Rough figures, taken from calculations and perturbed at random

Crystal	Symmetry	Case	Theory	Remark	Result
wurtzite aluminum nitride	#186	calcium at the aluminum position paired with silicon at the aluminum position	approximate HSE06	-	transition level ε(+/2+) measured down from the CBM 5.36 eV
4H-silicon carbide	#186	aluminum at the silicon position paired with a carbon antisite on the silicon site	approximate HSE06	-	transition level ε(−/0) measured down from the CBM 2.99 eV
monoclinic hafnia	#14	sulfur at the oxygen position paired with tungsten at the hafnium position	approximate HSE06	a level of S_O–W_Hf may be missing	transition level ε(2+/4+) measured down from the CBM 4.29 eV
sinoite (disilicon dinitride oxide)	-	nitrogen vacancy paired with a silicon vacancy	approximate HSE06	v_N–v_Si(-1) can rearrange into a lower defect; v_N–v_Si can rearrange into a lower defect	transition level ε(−/0) measured down from the CBM 4.93 eV
B3 aluminum arsenide	-	oxygen at the arsenic position	approximate HSE06	-	transition level ε(−/0) measured down from the CBM 0.84 eV
β-Ga2O3	C2/m	Zn on Ga's site next to a vacancy of Ga	approximate HSE06	Zn_Ga–v_Ga(-3) may not be converged; Zn_Ga–v_Ga(-4) may not be converged; Zn_Ga–v_Ga can rearrange into a lower defect	transition level ε(4−/3−) measured down from the CBM 2.1 eV
monoclinic ZrO2	P21/c	Al on Zr's site next to Ge on Zr's site	approximate HSE06	the host may rearrange around Al_Zr–Ge_Zr(+1)	transition level ε(0/+) measured down from the CBM 3.73 eV
zinc-blende ZnSe	F-43m	Al on Zn's site next to In on Zn's site	approximate HSE06	-	transition level ε(0/2+) measured down from the CBM 0 eV
HfZrO4 (HZO)	#7	tantalum at the hafnium position paired with a native oxygen interstitial, chemically ordered alloy	approximate HSE06	the host may rearrange around Ta_Hf–O_i(-4); some electrons of Ta_Hf–O_i(-4) may be the host's own; the host may rearrange around Ta_Hf–O_i(-7); Ta_Hf–O_i(-7) may not be converged; some electrons of Ta_Hf–O_i(-7) may be the host's own	transition level ε(7−/4−) measured down from the CBM 0.11 eV
diamond (carbon)	-	substitutional germanium dopant paired with a substitutional sulfur dopant	approximate HSE06	-	transition level ε(+/2+) measured down from the CBM 3.08 eV